# Values estimated by a neural network

Calculations on In3ZrS6 (P21/m) with ML-r2SCAN yield a predicted band gap of 0.00 eV.